About these data: all values are estimated by a machine-learned model of the named method and are neither calculated nor measured. Some random noise has been added.

Question: For a layer of Sn (100) on a substrate of rock salt-structured ZrN (001) with 1.1e15 atoms/cm² of O sandwiched between them (remark: this method has passed no lab check, and failed one on pairs that react), what is the relaxed interfacial work of separation in ML-r²SCAN+rVV10? Answer: about 0.9 J m-2.
For one Al atom in an interstitial position at an interface site in the Hf3Si2/Si (111) stack (remark: an idealized interface), ML-r2SCAN meta-GGA gives the interface segregation energy as about -2.79 eV.
If ML-HSE06 hybrid DFT is used for the Al–As complex (AlIn–AsO) in bixbyite indium sesquioxide, the resulting Eb (energy cost of separating the pair) for neutral defects is 0.21 eV.
If you need the binding energy E<sub>b</sub> for neutral pair from neutral constituents (energy cost of separating the pair) for vanadium on Si's site next to interstitial Ni in diamond cubic Si (Fd-3m), ML-HSE06 hybrid DFT gives 1.9 eV.
With ML-HSE06 hybrid DFT, the pairing energy for neutral defects (positive means attraction) for P on C's site next to interstitial Cr in 3C-SiC (F-43m) is 1.13 eV.
According to ML-HSE06 hybrid DFT, the association energy for neutral pair from neutral constituents (isolated defects minus complex) for a Li dopant on a Ce site adjacent to a C dopant on an O site (LiCe–CO) in ceria (CeO2) (Fm-3m, No. 225) equals 3.4 eV.
The ML-HSE06 hybrid DFT value of the binding energy (neutral defects, positive = bound) for the Nb_{Ca}–B_{i} complex in cubic CaF2 is 1.09 eV.
The pairing energy (neutral defects, isolated defects minus complex) for a Sb dopant on a Te site next to Co at an interstitial site in TeZn, according to ML-HSE06 hybrid DFT, is about 2.0 eV.
Going by ML-HSE06 hybrid DFT, the binding energy (positive if they attract) (between neutral defects) for Nb on Si's site next to Pd on Si's site in diamond cubic Si (Fd-3m) should be 2.2 eV.
We consider the bromine-zinc pair ($\mathrm{Br_{O}}$–$\mathrm{Zn_{i}}$) in θ-Al$_2$O$_3$, for which the ML-HSE06 hybrid DFT binding energy (positive if they attract) (between neutral defects) is -1.9 eV.
